Machine-learning estimates, not calculations

formula  functional  remark  work per unit area to separate the interface into two free surfaces [J/m²]
CsCl-type TbZn(110) on cubic C(110)  ML-r2SCAN+rVV10  this method failed a lab check: work of separation  3.95
tetragonal Nb5Se4(110) on Cu3Au-type PaIr3(110)  ML-r2SCAN+rVV10  -  2.65
β-W(110) on monoclinic NbSb2(10-1)  ML-r2SCAN+rVV10  -  2.59
I41md TaAs(001) on I4/mmm WSi2(001)  ML-r2SCAN+rVV10  -  4.58